{"formula": "interface of SrSnO₃ with SrZrO₃, (001) orientation, at the in-plane lattice constant of Ba₀.₅Pb₀.₅ZrO₃", "xc": "an ML model of a dielectric-dependent hybrid with spin–orbit coupling", "remark": "this method failed a lab check", "valence band offset ΔE_v (positive if lower in SrZrO₃) [eV]": 0.0}
{"formula": "interface of Ge with Al₀.₆₂₅Ga₀.₃₇₅P₀.₇₅Sb₀.₂₅, (001) orientation, at the in-plane lattice constant of Ge", "xc": "ML-HSE06 with spin–orbit coupling", "remark": "this method failed a lab check", "valence band offset ΔE_v (positive if lower in Al₀.₆₂₅Ga₀.₃₇₅P₀.₇₅Sb₀.₂₅) [eV]": 0.8}
{"formula": "YAg₃Cl₆ (401̄) surface", "sg": "C2/m", "xc": "ML-r2SCAN meta-GGA", "surface energy [J/m^2]": 0.2}
{"formula": "LaMnGa₂CuO₈", "sg": "Pbam", "xc": "ML-r2SCAN+U", "hole eff. mass [m_0]": 5}